Estimated by a model fitted to DFT

* CoB(210) [Pnma] covered by Ba3SnO(100) [Pm-3m]: estimated r²SCAN+rVV10 interfacial work of separation 2.11 J/m^2
* P63/mmc Ti2GaN(0001) on Fm-3m TiN(100): estimated r²SCAN+rVV10 interfacial work of separation 3.08 J/m^2
* Fddd TiSi2(001) on Pmmn CuTe(001): estimated r²SCAN+rVV10 interfacial work of separation 0.88 J/m^2
* TiN(100) [Fm-3m] covered by PtGe2(110) [Pnnm]: estimated r²SCAN+rVV10 interfacial work of separation 1.14 J/m^2
* Ba2MgWO6(100) [Fm-3m] covered by Ni(100) [Fm-3m]: estimated r²SCAN+rVV10 (remark: this method failed a lab check: work of separation) interfacial work of separation 1.91 J/m^2
* TiSi2(010) [Cmcm] covered by Ni2Si(100) [Pnma]: estimated r²SCAN+rVV10 interfacial work of separation 4.52 J/m^2
* Fd-3m Ge(111) on R-3m KErS2(0001): estimated r²SCAN+rVV10 interfacial work of separation 0.37 J/m^2
* LiCl(100) [Fm-3m] covered by BaNb4O6(001) [P4/mmm]: estimated r²SCAN+rVV10 (remark: this method failed a lab check: work of separation) interfacial work of separation 0.62 J/m^2